# Output of a DFT surrogate for materials that may not exist

ML-r2SCAN meta-GGA predicts that La3Ni4Ga7 [C2/m] has a −Re(ε)/Im(ε) at a wavelength of 633 nm of 0.26.
ML-r2SCAN+rVV10 shifted to the HSE06 gap gives triclinic C22H32CoN12O10 [No. 2] an ideal solar cell efficiency η (thickness L = 0.5 μm, direct absorption) of 0.0 %.
ML-r2SCAN meta-GGA gives rhombohedral AlV6Sn2Bi4Pd17 [No. 160] an absorption cross section per unit volume of a small sphere in water from 400 to 700 nm of 13.6 μm²/μm³.
ML-r2SCAN meta-GGA predicts that CuHfSi2O7 [R3c] (at 300 K) has a lattice thermal conductivity of 3.00 W/(m·K).
ML-r2SCAN+U+rVV10 shifted to the HSE06 gap gives trigonal Sn2CoCl6 [No. 162] a real refractive index (589 nm) of 2.17.
ML-r2SCAN+rVV10 shifted to the HSE06 gap gives Tl3Sc2CeS6 [C2/m] a Δn(589 nm) of 0.069.
ML-r2SCAN+rVV10 with HSE06 band edges gives a Pt_Zn center in rhombohedral Cd4ZnTe5 [No. 160] (remark: further charges may be stable) a transition level ε(0/1-) measured down from the CBM of 0.56 eV.
ML-r2SCAN meta-GGA predicts that tetragonal Ba2V4Hg2SbPt6 [No. 139] has an ε_2 at 1.25 eV excluding the intraband (Drude) term of 24.3.